Machine-learning estimates for materials that may not exist

[ML-r2SCAN+rVV10] KBaAs3 in C2/m: CB1–CB2 separation = 0.35 eV